Estimates for ideal, clean interfaces

## TaN (101̄1) (P6̄m2)/BiTi₈O₇ (010)
ML-predicted r²SCAN+rVV10 results
work of separation (WoS): 3.3 J/m²